Surrogate-model predictions

Compound	Space group	Case	Method	Result
HfO2	No. 29	(O(i) + Se(O)) complex	ML-HSE06	binding energy (positive = bound) for Se(O)′′ + O(i)′′ ⇌ (Se(O)-O(i))′′′′ 0.43 eV
4H-SiC	-	(F(i) + Hf(C)) complex	ML-estimated HSE06	binding energy (positive = bound) for neutral pair from neutral constituents 2.93 eV